Estimated by a model fitted to DFT

quartz (silica) [P3$_2$21, #154], Sr–Sn complex (Sr$_{Si}$–Sn$_{Si}$) / surrogate HSE06 hybrid DFT / binding energy (positive if they attract) (Sn_Si(0) + Sr_Si(-1) → Sn_Si–Sr_Si(-1)): 0.36 eV
IGZO (InGaZnO$_4$) [P2/m, #10], Mg–Li complex (Mg$_{Ga}$–Li$_{In}$), alloy with ordered site occupancy / estimated HSE06 hybrid DFT / binding energy (positive if they attract) (Fermi level at mid-gap): -0.56 eV
sapphire (alumina), W–P complex (W$_{Al}$–P$_{O}$) / ML-HSE06 hybrid DFT / binding energy (positive if they attract) (between neutral defects): 3.34 eV
diamond (carbon), Ge–Ga complex (Ge$_{C}$–Ga$_{C}$) / estimated HSE06 hybrid DFT / binding energy (positive if they attract) (Ga_C(-1) + Ge_C(0) → Ga_C–Ge_C(-1)): -2.73 eV
hafnium oxide (HfO$_2$) [Pca2$_1$, #29], interstitial vanadium atom complexed with an I substitutional on O / surrogate HSE06 hybrid DFT / binding energy (positive if they attract) (I_O(+3) + vanadium_i(+3) → I_O–vanadium_i(+6)): -1.14 eV
ZB gallium arsenide, Zn–Ta complex (Zn$_{Ga}$–Ta$_{Ga}$) / ML-estimated HSE06 hybrid DFT / binding energy (positive if they attract) (Ta_Ga(+2) + Zn_Ga(-1) → Ta_Ga–Zn_Ga(+1)): 0.57 eV
monoclinic zirconia [P2$_1$/c, #14], La–In complex (La$_{Zr}$–In$_{Zr}$) / estimated HSE06 hybrid DFT / binding energy (positive if they attract) (In_Zr(0) + La_Zr(0) → In_Zr–La_Zr(0)): 1.27 eV
CuAu-I ordered In$_{0.5}$Ga$_{0.5}$As [P$\bar{4}$m2, #115], Zr–Be complex (Zr$_{Ga}$–Be$_{Ga}$), alloy with ordered site occupancy / estimated HSE06 hybrid DFT / binding energy (positive if they attract) (between neutral defects): 0.93 eV
zinc blende ZnSe [F$\bar{4}$3m, #216], La–In complex (La$_{Zn}$–In$_{Zn}$) / ML-predicted HSE06 hybrid DFT / binding energy (positive if they attract) (In_Zn(+1) + La_Zn(+1) + 2 e⁻ → In_Zn–La_Zn(0)): -0.25 eV
Si2N2O [Cmc21], C on Si's site next to Zn on Si's site / ML-HSE06 hybrid DFT / binding energy (positive if they attract) (C_Si(0) + Zn_Si(-1) → C_Si–Zn_Si(-1)): 0.88 eV
HfZrO4 [Pc], Na on Hf's site next to a vacancy of Hf, an ordered alloy / surrogate HSE06 hybrid DFT / binding energy (positive if they attract) (Na_Hf(-1) + v_Hf(-1) → Na_Hf–v_Hf(-2)): 1.32 eV
zinc-blende GaSb [F-43m], Nb on Ga's site next to Te on Sb's site / estimated HSE06 hybrid DFT / binding energy (positive if they attract) (Nb_Ga(0) + Te_Sb(+1) → Nb_Ga–Te_Sb(+1)): 0.21 eV
zinc-blende AlAs [F-43m], C on As's site next to Lu on Al's site / ML-predicted HSE06 hybrid DFT / binding energy (positive if they attract) (Fermi level at the valence band's top): 0.25 eV
h-boron nitride [P6$_3$/mmc, #194], vacancy–Mg complex (Vac$_{N}$–Mg$_{B}$) / ML-estimated HSE06 hybrid DFT / binding energy (positive if they attract) (Mg_B(-1) + v_N(0) → Mg_B–v_N(-1)): 3.5 eV
w-aluminum nitride, Sr–B complex (Sr$_{Al}$–B$_{Al}$) / estimated HSE06 hybrid DFT / binding energy (positive if they attract) (B_Al(0) + Sr_Al(+1) → B_Al–Sr_Al(+1)): 1.15 eV
alpha-gallium nitride, Ti–La complex (Ti$_{Ga}$–La$_{Ga}$) / ML-HSE06 hybrid DFT / binding energy (positive if they attract) (Fermi level at the valence band's top): 0.08 eV
β-Ga2O3 [C2/m], S on O's site next to interstitial O / ML-predicted HSE06 hybrid DFT / binding energy (positive if they attract) (S_O(+2) + O_i(0) → S_O–O_i(+2)): 2.15 eV
bixbyite indium oxide, Si–S complex (Si$_{O}$–S$_{O}$) / estimated HSE06 hybrid DFT / binding energy (positive if they attract) (S_O(0) + Si_O(+4) → S_O–Si_O(+4)): 0.56 eV
beta-silicon nitride, vacancy–Na complex (Vac$_{N}$–Na$_{Si}$) / surrogate HSE06 hybrid DFT / binding energy (positive if they attract) (Na_Si(+1) + v_N(+1) → Na_Si–v_N(+2)): 4.21 eV
zircon-type hafnium silicate, Na–In complex (Na$_{Si}$–In$_{Si}$) / ML-predicted HSE06 hybrid DFT / binding energy (positive if they attract) (between neutral defects): 1.14 eV
2H-tungsten diselenide [P6$_3$/mmc, #194], Li–Al complex (Li$_{i}$–Al$_{W}$) / surrogate HSE06 hybrid DFT / binding energy (positive if they attract) (between neutral defects): 1.82 eV
diamond cubic silicon [Fd$\bar{3}$m, #227], Mn–vacancy complex (Mn$_{i}$–Vac$_{Si}$) / surrogate HSE06 hybrid DFT / binding energy (positive if they attract) (v_Si(-1) + Mn_i(0) → v_Si–Mn_i(-1)): 2.93 eV
CaF2 [Fm-3m], Cl on F's site next to interstitial F / ML-HSE06 hybrid DFT / binding energy (positive if they attract) (Cl_F(+1) + F_i(0) → Cl_F–F_i(+1)): 2.28 eV
wurtzite BeO [P63mc], Zn on Be's site next to interstitial H / ML-estimated HSE06 hybrid DFT / binding energy (positive if they attract) (Zn_Be(-2) + H_i(-1) → Zn_Be–H_i(-3)): -0.45 eV
C-type scandium oxide, C–Fe complex (C$_{i}$–Fe$_{Sc}$) / ML-predicted HSE06 hybrid DFT / binding energy (positive if they attract) (Fe_Sc(0) + C_i(0) → Fe_Sc–C_i(0)): 1.52 eV
fluorite ceria, F–Sc complex (F$_{i}$–Sc$_{Ce}$) / ML-predicted HSE06 hybrid DFT / binding energy (positive if they attract) (between neutral defects): 1.14 eV
hexagonal lanthanum oxide [P$\bar{3}$m1, #164], vacancy–C complex (Vac$_{La}$–C$_{La}$) / surrogate HSE06 hybrid DFT / binding energy (positive if they attract) (C_La(-1) + v_La(-3) → C_La–v_La(-4)): 0.27 eV
cubic zinc telluride, F–C complex (F$_{Te}$–C$_{Te}$) / surrogate HSE06 hybrid DFT / binding energy (positive if they attract) (C_Te(0) + F_Te(+1) → C_Te–F_Te(+1)): 0.37 eV
rhombohedral lanthanum aluminate [R$\bar{3}$c, #167], Sn–Sn complex (Sn$_{La}$–Sn$_{La}$) / estimated HSE06 hybrid DFT / binding energy (positive if they attract) (between neutral defects): 0.91 eV